| formula | space group | case | method | remark | result |
|---|---|---|---|---|---|
| tetragonal Ag4 Co1 Zn5 | P4/mmm, tetragonal | - | ML-DFT (r2SCAN) | - | intraband plasma frequency 6.64 eV |
| In0.75Ga0.25As/In0.375Ga0.625As on AlAs0.375Sb0.625(001) | - | - | ML-HSE06 + SOC | this method failed a lab check | conduction band step from the first layer to the second layer 0.10 eV |
| Ca2Ir2O7 | Fd-3m | Ca and Ir on each other's sites, charge: 0 | ML-DFT (r2SCAN) | - | ΔE for site exchange of a nearby atom pair 2.63 eV |
| monoclinic Ga2 N8 Si1 Ti2 Zn3 | P2_1, monoclinic | - | ML-hybrid DFT (HSE06) | - | predicted bandgap energy 3.91 eV |
| Mg2Ge (111)/MgO2H2 (0001) heterointerface | - | - | ML-r²SCAN+rVV10 with HSE06 band edges | - | valence band step from the substrate to the film 4.94 eV |
| orthorhombic In4 Se3 | Pnnm, orthorhombic | - | ML-hybrid DFT (HSE06) | - | predicted bandgap energy 0.71 eV |
| tetragonal Hg1 O1 | P4_2/mmc, tetragonal | (101) slab | ML-DFT (r2SCAN) | - | E_vac − EF 5.44 eV |
| Ge–As–Sb–S glass (14 at.% Ge, 24 at.% As, 8 at.% Sb and 54 at.% S) | - | - | ML-r²SCAN+D3 | a learned potential made the glass | energy of formation (E_form) -0.15 eV/atom |
| monoclinic B5 Ba3 Eu1 H13 O6 | P2_1/m, monoclinic | - | ML-DFT (r2SCAN) | - | valence-band hole effective mass 45 m_e |
| Cu(NH3)Cl | I213 | - | ML-r²SCAN+rVV10 | - | valence-band hole effective mass 1.96 m_e |
| Pm-3m LaCd(110) on I-42d AgAlS2(101) | - | - | ML-r²SCAN+rVV10 with HSE06 band edges | this method failed a lab check | Ec − EF at the interface 0.84 eV |
| Hf(0001) on Y2Si2O7(110) (thortveitite structure) | - | - | ML-r²SCAN+rVV10 with HSE06 band edges | - | Ec − EF at the interface 1.61 eV |
| Al dissolved in Pd at 650 K | - | - | ML-DFT (r2SCAN) | - | free energy change per solute atom on segregation from the bulk to grain boundaries -0.17 eV |
| tetragonal Al1 Ge1 Tc1 | I4mm, tetragonal | - | ML-DFT (r2SCAN) | - | bulk modulus B0 192 GPa |
| monoclinic N3 Sr2 V1 | C2/c, monoclinic | (010) slab | ML-r²SCAN+rVV10 | - | ionization energy 2.43 eV |
| Sr5La4ScTi6N3O20 | Pc | - | ML-r²SCAN+U | - | formation energy from the elements -3.32 eV/atom |
| Hf (0001)/GaTe monolayer junction | - | - | ML-r²SCAN+rVV10 | - | work per unit area to rigidly separate the interface 1.83 J m-2 |
| triclinic H14 O4 S3 Si12 | P-1, triclinic | - | ML-r²SCAN+rVV10 | - | valence-band hole effective mass 3.9 m_e |
| orthorhombic Mg1 O4 Sr3 | Pmmm, orthorhombic | (102) slab, from the bulk band edges | ML-DFT (r2SCAN) | - | ionization energy 3.65 eV |
| KPrS2 (10-11)/MgO (100) heterointerface | - | - | ML-r²SCAN+rVV10 with HSE06 band edges | 4f levels left out | valence band step from the substrate to the film 0.56 eV |
| tetragonal Mo4 Nb1 Si3 | I4/mcm, tetragonal | (211) slab | ML-DFT (r2SCAN) | - | surface energy 2.46 J m-2 |
| β-Al0.5In0.25Ga1.25O3/β-AlGaO3 heterojunction on β-AlGaO3(−201) | - | - | an ML model of a dielectric-dependent hybrid + SOC | this method failed a lab check | valence band step from the second layer to the first layer 0.43 eV |
| Ac2Zr2O5Se2 | I4/mmm | - | ML-DFT (r2SCAN) | - | electronic dielectric constant 5.30 |
| InAs1−xPx (x = 0.625)/InAs1−xPx (x = 0.375) heterojunction on InP(001) | - | - | ML-HSE06 + SOC | this method failed a lab check | valence band step from the second layer to the first layer -0.15 eV |